Task: estimate the ML model of a dielectric-dependent hybrid + spin-orbit coupling result for the LaGaxSc1−xO3 (x = 0.75)/NaNbO3 interface on PbHf0.75Ti0.25O3(001) (remark: this method failed a lab check).
Answer: conduction-band offset (second layer minus the first layer) -3.0 eV